Estimates, from a fitted model

Actually the ML-estimated elastic constant C33 of Br4CsHgSr is 24.3 GPa.